crystal  symmetry  method  refractive index at 589 nm
Tl2CoMnBr6  P-1  ML-r2SCAN+U shifted to the HSE06 gap  2.2
(O2)SnF5  C2  ML-r2SCAN+rVV10 shifted to the HSE06 gap  1.8